Estimates from a network trained on simulations for materials that may not exist

ML-r²SCAN predicts that Ag2B4S7 in P-1 has a predicted minimum direct band gap of 2.42 eV. ML-r2SCAN + spin-orbit coupling gives CsHg2F5 in Immm an energy separation of the spin-split valence bands of 0.00 meV. ML-r²SCAN predicts that ZnGa6Sn in P-1 has a Debye-averaged speed of sound of 2.03 km s⁻¹. ML-r²SCAN predicts that La7YSi4Os12 in P63/mmc has an absolute DOS spin polarization at EF of 3.9 %.